| crystal | functional | VBO (film relative to the substrate) [eV] |
|---|---|---|
| TlCl (110) with a PdS (001) overlayer | ML-r2SCAN+rVV10 with HSE06 band edges | 0.43 |
| SrSiO3 (10-1) with a Ca3GeO (001) overlayer | ML-r2SCAN+rVV10 with HSE06 band edges | 5.88 |